ML estimates for possibly hypothetical materials

Calculations on single-layer PbI2 supported on Pt(100) with ML-r2SCAN+rVV10 yield a unrelaxed work of separation of 1.54 J/m².

With ML-r2SCAN+rVV10, we obtain for single-layer GaSe supported on Ta2Se a unrelaxed work of separation of 0.28 J/m².

With ML-r2SCAN+rVV10, we obtain for single-layer MoSe2 supported on CuZn(110) a unrelaxed work of separation of 0.67 J/m².

With ML-r2SCAN+rVV10, we obtain for monolayer Bi2Se3 on Rh(110) a unrelaxed work of separation of 3.55 J/m².

Calculations on single-layer PtS2 supported on Bi(01-12) with ML-r2SCAN+rVV10 yield a unrelaxed work of separation of 0.38 J/m².

Calculations on single-layer α-In2Se3 (octahedral In down) supported on HfN(100) with ML-r2SCAN+rVV10 yield a unrelaxed work of separation of 2.49 J/m².

Calculations on single-layer antimonene supported on Zn(0001) with ML-r2SCAN+rVV10 yield a unrelaxed work of separation of 0.47 J/m².

Calculations on monolayer PbI2 on Tl(10-10) with ML-r2SCAN+rVV10 yield a unrelaxed work of separation of 0.25 J/m².

Calculations on single-layer PtSe2 supported on IrTe2 with ML-r2SCAN+rVV10 yield a unrelaxed work of separation of 0.38 J/m².

Calculations on single-layer PtTe2 supported on graphite with ML-r2SCAN+rVV10 yield a unrelaxed work of separation of 0.28 J/m².

With ML-r2SCAN+rVV10, we obtain for single-layer PbI2 supported on In(001) a unrelaxed work of separation of 0.24 J/m².

With ML-r2SCAN+rVV10, we obtain for single-layer ZrSe2 supported on Nb(110) a unrelaxed work of separation of 2.16 J/m².

With ML-r2SCAN+rVV10, we obtain for single-layer SnO supported on CoSi2(110) a unrelaxed work of separation of 1.43 J/m².

With ML-r2SCAN+rVV10, we obtain for single-layer h-BN supported on ZrTe2 a unrelaxed work of separation of 0.25 J/m².

Calculations on single-layer Bi2Te3 supported on Ag(100) with ML-r2SCAN+rVV10 yield a unrelaxed work of separation of 0.82 J/m².

Calculations on single-layer BiOI supported on AuAl2(111) with ML-r2SCAN+rVV10 yield a unrelaxed work of separation of 0.34 J/m².

With ML-r2SCAN+rVV10, we obtain for single-layer ZrS3 supported on Nb2CS2 a unrelaxed work of separation of 0.29 J/m².

With ML-r2SCAN+rVV10, we obtain for single-layer GaTe supported on Zn(10-10) a unrelaxed work of separation of 0.32 J/m².

With ML-r2SCAN+rVV10, we obtain for single-layer SnS supported on TiSe2 a unrelaxed work of separation of 0.35 J/m².

With ML-r2SCAN+rVV10, we obtain for single-layer arsenene supported on Pd(110) a unrelaxed work of separation of 2.64 J/m².

Calculations on monolayer SnSe2 on PtTe with ML-r2SCAN+rVV10 yield a unrelaxed work of separation of 0.31 J/m².

With ML-r2SCAN+rVV10, we obtain for single-layer ZrSe2 supported on Bi(0001) a unrelaxed work of separation of 0.33 J/m².

Calculations on single-layer BiOBr supported on Ir(110) with ML-r2SCAN+rVV10 yield a unrelaxed work of separation of 0.76 J/m².

Calculations on monolayer GaSe on NbS2 with ML-r2SCAN+rVV10 yield a unrelaxed work of separation of 0.27 J/m².